Predictions of a model fitted to DFT for materials that may not exist

formula & space group & method & Poisson ratio \\
\hline
Y$_4$SbAsS$_2$ & P2/m & ML-r²SCAN & 0.233 \\
AlSr & Fm-3m & ML-r²SCAN & 0.229 \\
ThWRh$_6$ & P4/mmm & ML-r²SCAN & 0.291 \\
In8Sn & I4/mmm & ML-r²SCAN & 0.440 \\
Ga$_2$O$_5$ & Fmmm & ML-r²SCAN & 0.332 \\
SrMn$_3$O$_7$ & R$\bar{3}$ & ML-r2SCAN+U & 0.302 \\
ZnGeSi2O6 & C2/c & ML-r2SCAN+U & 0.245 \\
Sr$_2$FeGe$_2$O$_7$ & P$\bar{4}$2$_1$m & ML-r2SCAN+U & 0.337 \\
Sr$_2$CaAsSb & Cmc2$_1$ & ML-r2SCAN+rVV10 & 0.246 \\
TiCr$_2$Ir$_3$ & P2/c & ML-r²SCAN & 0.275 \\
Er14Sc23Si5Ni14Pd3 & P-4m2 & ML-r²SCAN & 0.313 \\
SrMg$_{14}$CoO$_{16}$ & Pmmm & ML-r2SCAN+U & 0.212 \\
Mg6CoMnO8 & P4/mmm & ML-r2SCAN+U & 0.218 \\
Na$_2$Pb$_3$HfS$_6$ & C2/m & ML-r²SCAN & 0.266 \\
Au$_4$Ir$_3$Si & R3 & ML-r²SCAN & 0.418 \\
Nb5Pt4Ge & P4/mmm & ML-r²SCAN & 0.299 \\
Au$_7$Cu & Fm$\bar{3}$m & ML-r²SCAN & 0.436 \\
AlCuPO$_4$ & C2 & ML-r²SCAN & 0.285 \\
LaNiIr$_3$Pd & P$\bar{6}$m2 & ML-r²SCAN & 0.319 \\
Ta4Sr3 & P6/mmm & ML-r²SCAN & 0.290 \\
Zr$_5$Sn$_3$N & P6$_3$/mcm & ML-r²SCAN & 0.245 \\
Y$_2$PtCu$_2$ & C2/m & ML-r²SCAN & 0.376 \\
Sc6GeP2Te3 & C2/m & ML-r²SCAN & 0.227 \\
LiSr$_2$TcH$_6$ & P$\bar{3}$m1 & ML-r²SCAN & 0.229 \\
UFeBe$_4$ & Cm & ML-r²SCAN & 0.192 \\
Ce$_3$Pd$_6$Sb$_5$ & Pmmn & ML-r²SCAN & 0.353 \\
ZrCrSiNi$_2$Ge$_2$ & P4mm & ML-r²SCAN & 0.287 \\
Cu3OF4 & Cc & ML-r²SCAN & 0.351 \\
YPuPO & P4/nmm & ML-r²SCAN & 0.280 \\
Ca$_2$Sc$_2$O$_5$ & Cmcm & ML-r²SCAN & 0.292 \\
Mo$_2$Te$_2$AsP & I4$_1$/amd & ML-r²SCAN & 0.235 \\
Y$_7$ScGa$_{16}$Pt$_4$Rh$_{12}$ & R$\bar{3}$m & ML-r²SCAN & 0.345 \\